Machine-learning estimates, not calculations

compound  functional  remark  work of separation [J/m^2]
I4/mcm Ta2Ni(211)/Pbca HfO2(011) interface  ML-predicted r²SCAN+rVV10  this method failed a lab check: work of separation  2.4